Learned estimates of DFT results for real and hypothetical materials (not calculations)

formula & symmetry & system & theory & remark & result \\
\hline
LiSbF6 & R-3 & W on Sb's site, in the growth that favours it most & ML-r²SCAN with HSE06 band edges & further charges may be stable & formation energy with Fermi level in mid gap -0.5 eV \\
BeSnO₃(011̄2) & R3̄c & - & ML-r2SCAN & - & surface energy 1.5 J/m² \\